These calculated values have been blurred a little, so none is exact.

Approximate HSE06 barrier to long-range migration in three dimensions for interstitial Si (Siᵢ) diffusion in zinc-blende ZnTe (neutral): about 0.6 eV.
Next is Al in place of Ga or In at the interface of In0.25Ga0.75As on GaAs(001) (1.56×10¹⁴ per cm²), where approximate r2SCAN puts the energy change on moving the impurity from the main interface site to the In site in the second atomic layer of In₀.₂₅Ga₀.₇₅As at 0.12 eV.
According to approximate r2SCAN, the single-vacancy formation energy for V_{Au}-mediated Ru_{Au} diffusion in fcc gold equals about 0.7 eV.
Q: What is the approximate HSE06 binding energy Eb (neutral pair from neutral constituents, positive means attraction) for a pair made of a Ga-on-Zn substitution and a Cu-on-Zn substitution in B4 zinc oxide? A: 0.42 eV.
